ML-r²SCAN gives the (010) surface of Ba2HfMnN5 [Cmc21] (from the bulk band edges) an ionization potential of 3.83 eV.